Surrogate-model predictions

monoclinic HfO2 [P21/c, No. 14], Cu incorporated on the Hf sublattice paired with a vanadium interstitial defect
functional: ML-predicted HSE06
binding energy (positive if they attract) (between neutral defects): 7.51 eV